Machine-learning estimates (not calculations):

Compound & Symmetry & Functional & Abbe number \\
\hline
TaP₄Se₆Cl₅ & P1̄ & ML-r2SCAN+rVV10 shifted to the HSE06 gap & 7.5 \\
B₂H₁₀C₅O & Cc & ML-r2SCAN+rVV10 shifted to the HSE06 gap & 34.7 \\
cesium uranyl bromide (Cs₂UO₂Br₄) & P2₁/c & ML-r2SCAN+rVV10 shifted to the HSE06 gap & 21.3 \\
SrZn(TiO₃)₂ & P2₁/c & ML-r2SCAN shifted to the HSE06 gap & 29.2 \\
lithium rhodium nitride (Li₃RhN₂) & Ia3̄ & ML-r2SCAN shifted to the HSE06 gap & 7.0 \\
cesium potassium nickel fluoride (Cs₂KNi₃F₁₂) & C2/c & ML-r2SCAN+U shifted to the HSE06 gap & 12.5 \\
potassium lead mercury fluoride (K₂PbHgF₈) & P2/m & ML-r2SCAN shifted to the HSE06 gap & 40.0 \\
C₆At₁₀ClN₃ & C2/c & ML-r2SCAN+rVV10 shifted to the HSE06 gap & 7.8 \\
NH₄CaI₃ & P2₁ & ML-r2SCAN+rVV10 shifted to the HSE06 gap & 25.1 \\
KTm2Sc7BeO15 & P21/c & ML-r2SCAN shifted to the HSE06 gap & 44.0 \\
nickel holmium niobium oxide (Ni₂HoNbO₆) & Fm3̄m & ML-r2SCAN shifted to the HSE06 gap & 24.4 \\
AuClF₂ & Pnna & ML-r2SCAN+rVV10 shifted to the HSE06 gap & 15.0 \\
C6H16N6CoBi2 & P-1 & ML-r2SCAN+rVV10 shifted to the HSE06 gap & 20.5 \\
Cs₂KAsF₆ & Fm3̄m & ML-r2SCAN shifted to the HSE06 gap & 42.0 \\
thallium cadmium hafnium fluoride (TlCdHfF₇) & P2/m & ML-r2SCAN shifted to the HSE06 gap & 48.9 \\
cesium nickel vanadium fluoride (CsNiVF₆) & Imma & ML-r2SCAN+U shifted to the HSE06 gap & 65 \\
NH₄Y(CO₃)(OH)₂ & P1̄ & ML-r2SCAN+rVV10 shifted to the HSE06 gap & 61.8 \\
C₆H₁₈Cl₄Au₂Si & P2₁/c & ML-r2SCAN+rVV10 shifted to the HSE06 gap & 23.2 \\
calcium copper fluoride (Ca₂CuF₆) & P2₁/c & ML-r2SCAN shifted to the HSE06 gap & 99 \\
Re₈Ge₈BrCl₇O₃₂ & P2₁2₁2₁ & ML-r2SCAN+rVV10 shifted to the HSE06 gap & 10.4 \\
Rb2LuSi4O10F & P21/m & ML-r2SCAN shifted to the HSE06 gap & 77 \\
C₄F₆ClLiN₂ & Pca2₁ & ML-r2SCAN+rVV10 shifted to the HSE06 gap & 50.0 \\
iron lutetium oxide (FeLu₂O₄) & I4̄3m & ML-r2SCAN+U shifted to the HSE06 gap & 27.4 \\
cesium cadmium chloride (Cs₃Cd₂Cl₇) & I4/mmm & ML-r2SCAN+U+rVV10 shifted to the HSE06 gap & 36.7 \\
Hg(OH)Cl & P212121 & ML-r2SCAN shifted to the HSE06 gap & 22.5 \\
Pr₆H₆KLiO₇ & P1̄ & ML-r2SCAN+rVV10 shifted to the HSE06 gap & 26.8 \\
C₁₆H₁₅N₃ & P1̄ & ML-r2SCAN+rVV10 shifted to the HSE06 gap & 14.5 \\
CaGe₁₀PbI₂₄ & C2/m & ML-r2SCAN+rVV10 shifted to the HSE06 gap & 7.0 \\
manganese aluminum lead fluoride (Mn₂Al₃Pb₃F₂₆) & P2₁/c & ML-r2SCAN+U shifted to the HSE06 gap & 32.7 \\
RhMgO2Cl & P21/m & ML-r2SCAN+rVV10 shifted to the HSE06 gap & 18.1 \\
C9H16ClNO5 & P-1 & ML-r2SCAN+rVV10 shifted to the HSE06 gap & 32.5 \\
SrIn₂SiS₆ & Cm & ML-r2SCAN+rVV10 shifted to the HSE06 gap & 15.9 \\